A fitted model's guesses for real and hypothetical materials (not first-principles results).

crystal; space group; method; isotope-pure κph at T = 300 K, averaged over directions (BTE, r2SCAN) [W m⁻¹ K⁻¹]
triclinic Re₂P₅; P1̄; ML-r2SCAN+rVV10; 33